Machine-learning estimates, not calculations

Bi(0001) on TiO2(001) (brookite structure) / ML-estimated r²SCAN+rVV10 (remark: this method failed a lab check: a work of adhesion's change between two substrates) / work of interfacial separation per unit area: 0.32 J/m2
P6$_{3}$/mmc Ta$_{2}$AlC(0001) grown on P6$_{3}$/mmc ScTe(10-10) / ML-estimated r²SCAN+rVV10 / interface separation energy: 1.67 J/m2
P4/nmm CaHI(001) grown on P-3m1 CaMg$_{2}$N$_{2}$(10-11) / ML-estimated r²SCAN+rVV10 / interface separation energy: 0.26 J/m2
Fm-3m Ca(100) grown on C2/m Y$_{2}$Si$_{2}$O$_{7}$(110) / ML-estimated r²SCAN+rVV10 (remark: this method failed a lab check: work of separation) / interface separation energy: 0.93 J/m2